Surrogate-model predictions

Formula; Symmetry; Case; Theory; Result
rutile GeO2; P42/mnm; Be on Ge's site next to P on O's site; ML-HSE06; binding energy (positive if they attract) (Fermi level at the conduction band's bottom) -0.74 eV
zircon-type ZrSiO4; -; P–Ba complex (P_Si–Ba_Zr); surrogate HSE06; binding energy (positive if they attract) (Ba_Zr(+1) + P_Si(+1) → Ba_Zr–P_Si(+2)) 0.12 eV
4H-silicon carbide; -; Na–vacancy complex (Na_i–v_Si); estimated HSE06; binding energy (positive if they attract) (Fermi level at the conduction band's bottom) 3.96 eV
wurtzite zinc oxide; #186; Be–Ag complex (Be_Zn–Ag_Zn); ML-HSE06; binding energy (positive if they attract) (Ag_Zn(+1) + Be_Zn(0) → Ag_Zn–Be_Zn(+1)) 0.32 eV